Neural-network predictions for materials that may not exist (not calculations):

formula	functional	remark	electron injection barrier [eV]
ThGe (100)/MnF2 (110) interface	ML-r²SCAN+rVV10 with HSE06 band edges	this method failed a lab check	1.89